A fitted model's guesses for materials that may not exist (not calculations).

Task: estimate the ML-r2SCAN+rVV10 result for non-crystalline Hf0.49Al0.4La0.11O1.74 (remark: a learned potential made the glass).
Answer: density 7.01 g/cc

Task: estimate the ML-DFT-HSE06 result for non-crystalline silicon titanium oxynitride (Ti/(Si+Ti) = 0.44, N/(N+O) = 0.36) (remark: a learned potential made the glass).
Answer: predicted Eg including tail states 2.91 eV